Approximate values from a learned model (not simulated directly):

compound	symmetry	case	method	remark	result
tetragonal ordered Ge0.75Si0.25	#115	Cr replacing Si	an ML model of the study of a defect (r2SCAN, against HSE06's band edges)	further charges may be stable	defect formation energy for a midgap Fermi level, minimized over the allowed atomic chemical potentials 2.09 eV
orthorhombic CaMn2N4W	#70	migration of the Ca interstitial, ion charge: 2, path: the easiest	ML-r2SCAN on a learned potential's paths	-	migration barrier 0.77 eV
Sb-S-Ga glass (29 at.% S and 24 at.% Ga, balance Sb)	-	-	ML-r²SCAN	a learned potential made the glass	low-frequency dielectric constant 26.2
orthorhombic BeCa7N4Te2	#63	-	ML-r2SCANh	-	ε(0) 14.9
R-3m Sb(0001) on F-43m AlSb(111)B	-	-	ML-r2SCAN+rVV10	this method failed a lab check	W_sep 0.57 J/m2
tetragonal Co2Ga3Ti3	#123	-	ML-r²SCAN	-	plasma energy 2.66 eV
orthorhombic C3MnV3(111)	#65	-	ML-LDA	-	electron work function 4.58 eV
amorphous Si52La48 oxide	-	-	an ML model of a learned potential	-	density 4.46 g/cm³
hexagonal RbS2Tm	#194	-	ML-r2SCAN+rVV10	-	electron effective mass m* 0.54 m₀
orthorhombic ErNiSi2(112)	#63	-	ML-PBEsol	-	surface formation energy 1.58 J/m2
orthorhombic In3S4Sb	#31	-	ML-r2SCAN+rVV10	-	shear modulus 10.3 GPa
hexagonal Pd3Pt2Sr	#191	-	ML-r²SCAN	-	plasma energy 4.66 eV
rhombohedral BiCaGa(01-12)	#166	-	ML-r2SCAN+rVV10	-	surface formation energy 0.68 J/m2
orthorhombic Fe2KMg5	#71	-	ML-r²SCAN	-	predicted band gap 0.00 eV
RuSi	P213	Al on Si's site, in the growth that favours it most	ML-r2SCAN with HSE06 band edges	further charges may be stable	formation energy for EF in the middle of the band gap 0.40 eV
Ru5Rh4	R-3m	(10-11) surface	ML-r2SCAN+rVV10	-	electron work function 4.85 eV
cubic Ge3Sc4(100)	#220	-	ML-r2SCAN+rVV10	-	surface formation energy 1.66 J/m2
hexagonal BRu4	#187	-	ML-PBEsol	-	predicted band gap 0.00 eV
β-AlIn0.5Ga0.5O3/β-Al0.75Ga1.25O3 on β-Al0.75Ga1.25O3(001)	-	-	an ML model of a dielectric-dependent hybrid + spin-orbit coupling	this method failed a lab check	valence-band offset (β-AlIn0.5Ga0.5O3 minus β-Al0.75Ga1.25O3) 0.20 eV
monoclinic B3V2	#11	-	ML-r²SCAN	-	B0 292 GPa
monoclinic Mg9Te14	#13	-	ML-r2SCAN+rVV10	-	E_form -0.76 eV/atom
In0.5625Al0.3125Ga0.125As–Al0.6875Ga0.3125As0.25Sb0.75 heterointerface on Ge(110)	-	-	ML-HSE06 + spin-orbit coupling	this method failed a lab check	valence-band offset (In0.5625Al0.3125Ga0.125As minus Al0.6875Ga0.3125As0.25Sb0.75) -0.60 eV
Mn2FeCoRu2	P4mm	-	ML-r²SCAN	-	shear modulus 95 GPa
amorphous As22Sb14Ge17Te27S20	-	-	an ML model of a learned potential	-	density 4.78 g/cm³
rhombohedral CdHfLu2O6	#146	-	ML-r²SCAN	-	electron effective mass m* 0.45 m₀
orthorhombic As2O4Sr	#63	-	ML-r²SCAN	-	B0 60 GPa
Nb2Ir2GaBi	I-42d	-	ML-r²SCAN	-	electron effective mass m* 0.31 m₀
tetragonal Al3CuFe9MnNi2	#129	-	ML-r²SCAN	-	shear modulus 67 GPa
KYSnSe2S	Ima2	-	ML-HSE06	-	electronic contribution to the dielectric constant 7.73
CaCuI4 bilayer	-	-	ML-r2SCAN+rVV10	this method failed a lab check	work of separation W_sep 0.219 J/m2
NaCo(HCO2)3	C2/c	-	ML-r2SCAN+U	-	shear modulus 15.5 GPa
tetragonal CsFO5Ta2	#92	-	ML-r²SCAN	-	electron effective mass m* 1.88 m₀